ML-r2SCAN predicts that C6H6N2O4 (Pc) (at 300 kelvin) has a percent of heat-carrying phonon scattering due to four-phonon processes of 29.
ML-r2SCAN+U predicts that MnIn2SnO6 (R3) (at 300 kelvin) has a percent of heat-carrying phonon scattering due to four-phonon processes of 4.5.
ML-r2SCAN predicts that Sr2YBiO6 (Fm-3m) (at 300 kelvin) has a percent of heat-carrying phonon scattering due to four-phonon processes of 33.
ML-r2SCAN predicts that Al5P3Te3 (Pmm2) (at 300 kelvin) has a percent of heat-carrying phonon scattering due to four-phonon processes of 10.
ML-r2SCAN+rVV10 gives Li2Te (Pnma) (at 300 K) a percent of heat-carrying phonon scattering due to four-phonon processes of 19.
ML-r2SCAN+U predicts that ZnSc2GaO6 (P1) (at 300 K) has a percent of heat-carrying phonon scattering due to four-phonon processes of 6.
ML-r2SCAN+U+rVV10 predicts that IrBr2 (C2/m) (at 300 K) has a percent of heat-carrying phonon scattering due to four-phonon processes of 10.
ML-r2SCAN predicts that ZnCd4Sn3O11 (Pnma) (at 300 kelvin) has a percent of heat-carrying phonon scattering due to four-phonon processes of 13.
ML-r2SCAN predicts that Ti16Sn8O47Te (Cm) (at 300 kelvin) has a percent of heat-carrying phonon scattering due to four-phonon processes of 7.
ML-r2SCAN+rVV10 gives ScOI (C2/m) (at 300 K) a percent of heat-carrying phonon scattering due to four-phonon processes of 11.
ML-r2SCAN predicts that Hf2ZrN4 (C2/m) (at 300 kelvin) has a percent of heat-carrying phonon scattering due to four-phonon processes of 4.9.
ML-r2SCAN gives Ge3P2N2 (P21/m) (at 300 kelvin) a percent of heat-carrying phonon scattering due to four-phonon processes of 5.7.